These calculated values have been blurred a little, so none is exact.

Approximate r2SCAN+rVV10 with HSE06 band edges valence offset (film less substrate) for I4mm Pb2ZrTiO6(110) [perovskite (100)] on P4/nmm LaOF(001): about -0.13 eV.
The predicted valence offset (film less substrate) for I-42m Cu2HgGeS4(001) on P-3m1 BaMg2As2(0001), using approximate r2SCAN+rVV10 with HSE06 band edges, is about -0.3 eV.
When I-42d CuAlS2(110) on I4/mmm BaO2(001) is treated with approximate r2SCAN+rVV10 with HSE06 band edges, the valence offset (film less substrate) is about -0.15 eV.
Next is I4/mmm Ba2SnO4(001) on P-43n Ag3PO4(100), where approximate r2SCAN+rVV10 with HSE06 band edges puts the valence offset (film less substrate) at about -0.47 eV.
The value we adopt for the approximate r2SCAN+rVV10 with HSE06 band edges valence offset (film less substrate) of a tetragonal SrAu2O4(110)/tetragonal ZnSnP2(110) stack is about -1.34 eV.
Approximate r2SCAN+rVV10 with HSE06 band edges | F-43m CdTe(110) on P-3m1 Er2O2Se(0001) (remark: 4f levels left out) | valence offset (film less substrate) | about -0.37 eV
Using approximate r2SCAN+rVV10 with HSE06 band edges, we find that the valence offset (film less substrate) for I-42d CuBS2(101) on P42/nmc ZrO2(001) is about 3.6 eV.
Based on approximate r2SCAN+rVV10 with HSE06 band edges, the valence offset (film less substrate) for R-3c Ba3W2O9(11-23) on Immm Na2PtO2(001) is estimated at about -3.1 eV.
Within approximate r2SCAN+rVV10 with HSE06 band edges, the valence offset (film less substrate) for an orthorhombic BaCO3(100)/rhombohedral RbLuSe2(10-14) stack comes to about -3.10 eV.
The value we adopt for the approximate r2SCAN+rVV10 with HSE06 band edges valence offset (film less substrate) of a cubic AlP(110)/trigonal MgBr2(0001) stack is 1.84 eV.
Going by approximate r2SCAN+rVV10 with HSE06 band edges, the valence offset (film less substrate) for a tetragonal HfO2(001)/orthorhombic Ag2O3(010) stack should be -1.1 eV.
System: Cmc21 Si2N2O(110) on P-1 Ca2V2O7(100); functional: approximate r2SCAN+rVV10 with HSE06 band edges; valence offset (film less substrate): about 2.08 eV.
In the case of Fm-3m PbS(100) on Fm-3m Tl2PtCl6(100), the valence offset (film less substrate) from approximate r2SCAN+rVV10 with HSE06 band edges is 1.87 eV.
